Within ML-evGW0, V2O5 (Pnma) is found to have a predicted band gap of 4.02 eV.

glassy As₃₂Ga₂₆Te₄₂ was studied in ML-r2SCAN meta-GGA (remark: a learned potential made the glass), where its static dielectric constant equals 17.9.